According to ML-r²SCAN, crystalline Ti3TaC4 on amorphous ZrO2 with 7 O/nm² between them (remark: a learned potential made the glass) has an ideal work of separation with unrelaxed surfaces of 3.17 J/m².
At the ML-r²SCAN+rVV10 level, a-Ge8Sb23Te69 (remark: a learned potential made the glass) shows a formation energy E_f of 0.04 eV per atom.
At the ML-r²SCAN, averaged at 300 K, over all directions level, monoclinic SiN2 in C2/m, No. 12 shows an average effective mass of holes of 0.92 m_0.
At the ML-r²SCAN level, ZnIr2 in I4/mmm shows a predicted band gap of 0.00 eV.
At the ML-r²SCAN level, a (11-20)-oriented trigonal Sc3Fe8Sn surface in P3m1, No. 156 shows a surface formation energy of 1.91 J/m².
According to ML-r²SCAN, a-HfO2 with a crystalline MoV overlayer (remark: a learned potential made the glass; this method failed a lab check) has an effective work function of 3.93 eV.
According to ML-r²SCAN+rVV10, monoclinic AlPSe in P2/m, No. 10 has a compression modulus of 27.7 GPa.
At the ML-r²SCAN level, cubic Zn2Ge3O8 in P4332, No. 212 shows an average linear thermal expansion coefficient at room temperature of 5.2 ppm/K.